{"compound": "Ir1 O12 Pt1 Sr2 Te2", "space_group": "Pban, no. 50", "method": "ML-r²SCAN", "density ρ [g/cm3]": 6.69}
{"compound": "Fe3 Mg1 Sn3", "space_group": "R-3, no. 148", "method": "ML-r²SCAN", "absorption cross section per unit volume of a small sphere in water from 700 to 1350 nm [μm²/μm³]": 5.05}
{"compound": "La6 Mn2 Pd24 Sr3", "space_group": "R-3m, no. 166", "method": "ML-r²SCAN", "longitudinal sound velocity v_L [km/s]": 4.10}
{"compound": "Na1 S2 Y1", "space_group": "R-3m, no. 166", "method": "ML-r²SCAN", "zero-point vibrational energy (ZPVE) [meV per atom]": 34.6}